Machine-learning estimates, not calculations

According to ML-estimated r2SCAN+rVV10, R3m GeTe(11-20) on Pm-3m CsBr(110) has a separation work of 0.3 J/m2.
At the ML-estimated r2SCAN+rVV10 level, Cmcm BaPd(010) on C2/m Ni3Sn4(001) shows a separation work of 1.2 J/m2.
At the ML-estimated r2SCAN+rVV10 level, orthorhombic Zr2Se(100) on a cubic PdCu3(110) substrate shows a separation work of 2.4 J/m2.
At the ML-estimated r2SCAN+rVV10 level, Pm-3m MgAg(110) on P63/mmc Ti(10-11) shows a separation work of 2.7 J/m2.
According to ML-estimated r2SCAN+rVV10, RuAl(110) in contact with ZnF2(100) (rutile structure) (remark: this method has passed no lab check, and failed one on pairs that react) has an ideal work of separation (W_sep) of 0.9 J/m2.
According to ML-estimated r2SCAN+rVV10, cubic RhSi(100) on an orthorhombic RuB2(001) substrate has a separation work of 3.7 J/m2.
At the ML-estimated r2SCAN+rVV10 level, half-Heusler YNiSb(110) on a tetragonal Ba2PbO4(110) substrate shows a separation work of 2.3 J/m2.
According to ML-estimated r2SCAN+rVV10, cubic CoSi2(110) on a hexagonal NiSb(10-11) substrate has a separation work of 2.8 J/m2.